compound; symmetry; system; method; remark; result
TiS3 monolayer contacted by Bi(0001); -; -; ML-r2SCAN+rVV10; -; unrelaxed work of adhesion 0.35 J/m^2
SrAlO2; P4/mmm; -; ML-DFT-r2SCAN; -; ΔHf -2.78 eV/atom
Y2Mn2Be3Cu6O17; C2/m; -; ML-r2SCAN+U; -; electron effective mass 4.4 mₑ
Ni2Ge(001) (Pnma) contact on Al2O3(0001) (R-3c); -; -; ML-r2SCAN+rVV10 with HSE06 band edges; this method failed a lab check; n-SBH 4.67 eV
Ta3W2Al; P4/mmm; -; ML-DFT-r2SCAN; -; ωp 3.74 eV
RbSr(HSeO3)2Cl; P2/c; -; ML-DFT-r2SCAN; -; electron effective mass 1.68 mₑ
CaYAl2; R-3m; -; ML-DFT-r2SCAN; -; B0 51.3 GPa
In2TeSe4; I4/m; V_Te, at the chemical potential limit most favorable to the defect; ML-r2SCAN+rVV10 with HSE06 band edges; further charges may be stable; defect formation energy at mid-gap 1.10 eV